Compound & Symmetry & System & Functional & Remark & Result \\
\hline
amorphous As37Ge22Se41 & - & - & ML-r2SCAN+rVV10 & a learned potential made the glass & E 22.2 GPa \\
Rh (111) contact to ML TiS3 & - & - & ML-r2SCAN+rVV10 & - & work of adhesion W_adh for rigid separation 2.44 J/m2 \\
amorphous As10In4P7Se79 & - & - & ML-r2SCAN+rVV10 & a learned potential made the glass & E 14.5 GPa \\
ZrW2 on AlAs(110) & - & - & ML-r2SCAN with HSE06 band edges & this method failed a lab check & n-type Schottky barrier height 0.61 eV \\
BaF6MnV & P-31c & - & ML-r2SCAN+U & - & estimated E_gap 2.17 eV \\
Cu2CdSiSeBa3 & Pmn21 & - & ML-r2SCAN & - & estimated E_gap 0.00 eV \\
GaRh5Ti6 & Immm & - & ML-r2SCAN & - & shear modulus 56 GPa \\
Hg4Zn3BeSe8 & P1 & - & ML-r2SCAN+rVV10 & - & shear modulus 21.6 GPa \\
Mo4O24Te3W & I4/mmm & - & ML-r2SCAN+U+rVV10 & - & estimated E_gap 1.63 eV \\
AsCaFO2 & P21/m & - & ML-HSE06 & - & estimated E_gap 4.66 eV \\
amorphous Co0.77Ti0.04B0.19 & - & - & ML-r2SCAN & a learned potential made the glass & mass density (ρ) 8.21 g/cm^3 \\
Ba4Sb2Te & P63/m & neutral vacancy on the Te sublattice (VTe), Te-rich conditions & ML-r2SCAN+rVV10 & - & formation energy 4.44 eV \\